* Au2CuIn [No. 119]: ML-r2SCAN meta-GGA plasmonic FOM (−Re ε/Im ε) at 633 nm 1.07
* SmFe3HgPd10 [R3]: ML-r2SCAN meta-GGA plasmonic FOM (−Re ε/Im ε) at 633 nm 0.15
* Ca5RhAu4 [P4/mmm]: ML-r2SCAN meta-GGA plasmonic FOM (−Re ε/Im ε) at 633 nm 1.11
* SrO2In2 [No. 56]: ML-r2SCAN meta-GGA plasmonic FOM (−Re ε/Im ε) at 633 nm 0.04
* YSc3Pt4 [No. 200]: ML-r2SCAN meta-GGA plasmonic FOM (−Re ε/Im ε) at 633 nm 0.78
* Co5MoB4 [No. 141]: ML-r2SCAN meta-GGA plasmonic FOM (−Re ε/Im ε) at 633 nm 0.10
* Y4ScSi3 [I4/mcm]: ML-r2SCAN meta-GGA plasmonic FOM (−Re ε/Im ε) at 633 nm 0.01
* WNi9Ca2 [No. 4]: ML-r2SCAN meta-GGA plasmonic FOM (−Re ε/Im ε) at 633 nm 0.27